- Fm-3m KF(100) on C2/m Sb2AsS2(20-1): ML-r2SCAN+rVV10 with HSE06 band edges valence band offset ΔE_v (positive if lower in Sb2AsS2) -3.95 eV
- monoclinic dibarium silicate (Ba2SiO4) (space group No. 14), La_{Ba}: ML-HSE06 (remark: further charges may be stable) (+/0) CTL above the VBM 5.56 eV